The numbers that follow are not calculations or measurements: all are machine-learned estimates of what the specified method would give. Some random noise has been added.

As for an interstitial tungsten atom trapped by a vacancy with four Be on neighbouring lattice sites in diamond cubic silicon (Fd-3m) (remark: all defects neutral), the interstitial trapping energy with ML-estimated HSE06 hybrid DFT comes out at 2.8 eV.
ML-estimated HSE06 hybrid DFT puts the complex binding energy for neutral defects (> 0 is attractive) for the Ta–C complex (Ta(Si)–C(i)) in Si at 3.3 eV.
Estimated overall cluster binding energy (all species neutral, positive when more stable than the fully separated parts) for a dopant-vacancy complex of composition S3ZnV in diamond cubic Si (No. 227) (ML-estimated HSE06 hybrid DFT): 9.9 eV.
The ML-estimated HSE06 hybrid DFT prediction for the binding energy (positive if they attract) (between neutral defects) of Cu on Ge's site next to H on Si's site in zinc-blende SiGe (F-43m, an ordered alloy) is 1.33 eV.
The ML-estimated HSE06 hybrid DFT data give the stepwise interstitial binding energy for one zinc atom in an interstitial position bound to a monovacancy with four Zn substituted in its first shell in diamond cubic Si (Fd-3m) (remark: all defects neutral) as 2.93 eV.
Applied to interstitial Co next to interstitial N in zinc-blende SiGe (F-43m, an ordered alloy), ML-estimated HSE06 hybrid DFT gives the pairing energy (positive = bound) for neutral defects as 1.81 eV.
ML-estimated HSE06 hybrid DFT predicts the binding energy (positive if they attract) (between neutral defects) for interstitial O next to interstitial S in zinc-blende SiGe (F-43m, an ordered alloy) to be 1.1 eV.
For a dopant-vacancy complex of composition ZnAlV in diamond cubic Si (Fd-3m), ML-estimated HSE06 hybrid DFT gives the total association energy (energy released when the vacancy and all dopants come together, all species neutral) as 2.8 eV.
For the pairing energy for neutral pair from neutral constituents (energy cost of separating the pair) for a substitutional Mn impurity at the Si site adjacent to F in an interstitial position in zincblende SiGe (ordered alloy), the ML-estimated HSE06 hybrid DFT value is 1.1 eV.
ML-estimated HSE06 hybrid DFT puts the sequential binding energy (energy with which the preformed neutral cluster holds one further neutral interstitial) for the tungsten interstitial trapped by a vacancy whose nearest neighbours include one Ga in diamond-cubic Ge (Fd-3m) at about 3.1 eV.
For a vacancy whose nearest neighbours include two P in elemental silicon (Si) (remark: all defects neutral), the total cluster binding energy at the ML-estimated HSE06 hybrid DFT level of theory is 3.9 eV.
With the ML-estimated HSE06 hybrid DFT functional, the binding energy (positive if they attract) (between neutral defects) for Co on Si's site next to interstitial S in diamond cubic Si (Fd-3m) works out to 1.8 eV.
